Learned estimates of DFT results for materials that may not exist:

Ba2SbP3O12 (P-31m) (calculated at 300 K) was studied in ML-r2SCAN, where its isotopically pure lattice thermal conductivity equals 1.92 W/(m K).
Within ML-r2SCAN, Be7CdSn3Ge5P16 (C2/c) (calculated at 300 K) is found to have an isotopically pure lattice thermal conductivity of 18.7 W/(m K).
Within ML-r2SCAN+U, Ca2CoF6 (Ia-3) (calculated at 300 K) is found to have an isotopically pure lattice thermal conductivity of 3.17 W/(m K).
AgAl2AsSe2 (I-4m2) (at 300 K) was studied in ML-r2SCAN+rVV10, where its isotopically pure lattice thermal conductivity equals 1.94 W/(m K).
Rb3BeNbSe5 (P213) was studied in ML-r2SCAN+rVV10, where its mean lattice thermal conductivity with one isotope of each element at 300 K by the Boltzmann equation in r2SCAN equals 0.36 W/(m K).
Sr2CaSb2 (Ima2) was studied in ML-r2SCAN+rVV10, where its mean lattice thermal conductivity with one isotope of each element at 300 K by the Boltzmann equation in r2SCAN equals 1.09 W/(m K).
Within ML-r2SCAN, Rb3TcGe2Se4O15 (C2/c) (calculated at 300 K) is found to have an isotopically pure lattice thermal conductivity of 0.91 W/(m K).
La2AlCrO6 (P21/c) (calculated at 300 K) was studied in ML-r2SCAN, where its isotopically pure lattice thermal conductivity equals 5.6 W/(m K).
Within ML-r2SCAN, Ba6Ni3Ge2O13 (Fmmm) (calculated at 300 K) is found to have an isotopically pure lattice thermal conductivity of 1.89 W/(m K).
Fr2K4Zn2O5 (C2/m) (calculated at 300 K) was studied in ML-r2SCAN+rVV10, where its isotopically pure lattice thermal conductivity equals 0.96 W/(m K).
Within ML-r2SCAN+rVV10, SrCuGaP2 (P-1) is found to have a mean lattice thermal conductivity with one isotope of each element at 300 K by the Boltzmann equation in r2SCAN of 3.6 W/(m K).
Within ML-r2SCAN+rVV10, MnCl2 (Ibam) (at 300 K) is found to have an isotopically pure lattice thermal conductivity of 2.27 W/(m K).
Within ML-r2SCAN, SrS4O13 (C2/c) is found to have a mean lattice thermal conductivity with one isotope of each element at 300 K by the Boltzmann equation in r2SCAN of 0.88 W/(m K).
Within ML-r2SCAN, SrPbHf2(BO3)4 (P-1) is found to have a mean lattice thermal conductivity with one isotope of each element at 300 K by the Boltzmann equation in r2SCAN of 1.84 W/(m K).
Within ML-r2SCAN+rVV10, ordered W0.5Mo0.5I2 (Cmc21) (temperature: 300) is found to have a mean lattice thermal conductivity with one isotope of each element at 300 K by the Boltzmann equation in r2SCAN of 0.72 W/(m K).
magnesium gallium oxide (I-4) (calculated at 300 K) was studied in ML-r2SCAN+rVV10, where its isotopically pure lattice thermal conductivity equals 18.3 W/(m K).
Within ML-r2SCAN+rVV10, Hg3In2Te6 (C2) (temperature: 300) is found to have a mean lattice thermal conductivity with one isotope of each element at 300 K by the Boltzmann equation in r2SCAN of 0.58 W/(m K).
Sc3In5O12 (Ia-3d) was studied in ML-r2SCAN, where its mean lattice thermal conductivity with one isotope of each element at 300 K by the Boltzmann equation in r2SCAN equals 1.36 W/(m K).
BaSb2P2Au2O14 (P21/m) (at 300 K) was studied in ML-r2SCAN, where its isotopically pure lattice thermal conductivity equals 2.80 W/(m K).
Within ML-r2SCAN+rVV10, C4H6O7Sr (P21) (calculated at 300 K) is found to have an isotopically pure lattice thermal conductivity of 1.51 W/(m K).
Within ML-r2SCAN, Cu6Cd3N4S12 (R3) (temperature: 300) is found to have a mean lattice thermal conductivity with one isotope of each element at 300 K by the Boltzmann equation in r2SCAN of 1.03 W/(m K).
KBe2S3 (R-3m) (calculated at 300 K) was studied in ML-r2SCAN, where its isotopically pure lattice thermal conductivity equals 3.6 W/(m K).
Within ML-r2SCAN+rVV10, Bi2SeS2 (C2/m) (temperature: 300) is found to have a mean lattice thermal conductivity with one isotope of each element at 300 K by the Boltzmann equation in r2SCAN of 1.44 W/(m K).
KAgPo (P4/nmm) was studied in ML-r2SCAN, where its mean lattice thermal conductivity with one isotope of each element at 300 K by the Boltzmann equation in r2SCAN equals 0.55 W/(m K).